Output of a DFT surrogate for materials that may not exist (not calculations)

Compound, Method, Remark, Work of separation (WoS) [J m⁻²]
triclinic Fe₃Al₂Si₃(001)/hexagonal WSe₂(0001) stack, ML-r²SCAN+rVV10, this method failed a lab check, 0.8
Fm-3m Pt(110) on Pm-3m CsCl(110), ML-r²SCAN+rVV10, this method failed a lab check, 0.8
Cmcm Nb2B3(010) on I-42d CuInS2(110), ML-r²SCAN+rVV10, this method failed a lab check, 2.7
hcp Tl(0001)/tetragonal Ba₂SnO₄(001) stack, ML-r²SCAN+rVV10, this method failed a lab check, 0.5
Fm-3m YB12(110) on R-3 MgPdF6(01-12), ML-r²SCAN+rVV10, this method failed a lab check, 4.6
cubic GaAs(110)/cubic LaRu₂(111) stack, ML-r²SCAN+rVV10, this method failed a lab check, 1.9
cubic Fe(100)/trigonal Si₃N₄(101̄0) stack, ML-r²SCAN+rVV10, this method failed a lab check, 2.8
orthorhombic Ag₃Sn(100)/bcc Nb(110) stack, ML-r²SCAN+rVV10, this method failed a lab check, 3.0
trigonal Sm₂O₂S(011̄1)/CaZn₂N₂(0001) [P3̄m1] stack, ML-r²SCAN+rVV10, this method failed a lab check, 1.0
"tetragonal CoPt(101)/trigonal Ta₂C(011̄1) stack, coincidence cell 2", ML-r²SCAN+rVV10, this method failed a lab check, 4.2
"P42/mnm RuO2(110) on Fd-3m Ge(110), fit 2", ML-r²SCAN+rVV10, this method failed a lab check, 2.1
orthorhombic Sr₂PdO₃(001)/γ-Bi₂MoO₆(100) stack, ML-r²SCAN+rVV10, this method failed a lab check, 1.0
trirutile MgTa₂O₆(100)/tetragonal AcOCl(001) stack, ML-r²SCAN+rVV10, this method failed a lab check, 0.6
P42/nmc HfO2(101) on Pnma BeAl2O4(010), ML-r²SCAN+rVV10, this method failed a lab check, 2.1
L10 MnPt(001)/rhombohedral Bi₂Te₂S(0001) stack, ML-r²SCAN+rVV10, this method failed a lab check, 1.3
tetragonal WSi₂(001)/tetragonal Ta₅Si₃(110) stack, ML-r²SCAN+rVV10, this method failed a lab check, 4.7